According to ML-r2SCAN, ErAs on 6H-SiC(0001) has an interface energy of 2.17 J/m². According to ML-r2SCAN, VB2 in contact with InAlP2 (110) has an interface energy of 1.60 J/m². According to ML-r2SCAN, VCoSi on Si(001) has an interface energy of 1.66 J/m². According to ML-r2SCAN, ScNi2Ga on ZnO(0001) has an interface energy of -3.10 J/m².